Machine-learning estimates, not calculations

ML-estimated HSE06 gives the Cl–Cu complex (Cl<sub>O</sub>–Cu<sub>i</sub>) in α-Al<sub>2</sub>O<sub>3</sub> (R-3c, No. 167) (remark: shallow levels aren't counted) a trap level E<sub>t</sub> − E<sub>v</sub> (+4/+3) of 0.51 eV.

ML-predicted HSE06 predicts that the P–Li complex (P<sub>Si</sub>–Li<sub>i</sub>) in zinc-blende Si<sub>0.5</sub>Ge<sub>0.5</sub> (F-43m, No. 216) (long-range-ordered alloy) (remark: shallow levels aren't counted) has a trap level E<sub>t</sub> − E<sub>v</sub> (+2/0) of 0.82 eV.

estimated HSE06 predicts that the Nb–Zn complex (Nb<sub>Al</sub>–Zn<sub>Al</sub>) in wurtzite AlN (remark: shallow levels aren't counted) has a trap level E<sub>t</sub> − E<sub>v</sub> (+1/0) of 3.51 eV.

surrogate HSE06 predicts that the Ba–Re complex (Ba<sub>Hf</sub>–Re<sub>Hf</sub>) in monoclinic HfO<sub>2</sub> (P2<sub>1</sub>/c, No. 14) has a binding energy (Ba<sub>Hf</sub><sup>-2</sup> + Re<sub>Hf</sub><sup>+3</sup> → (Ba<sub>Hf</sub>-Re<sub>Hf</sub>)<sup>+1</sup>, isolated defects minus complex) of 1.8 eV.